Machine-learning estimates, not calculations

WC(11-20)/NdRhO3(001) interface by surrogate r2SCAN+rVV10 (remark: this method failed a lab check: work of separation) → work of separation 3.36 J/m²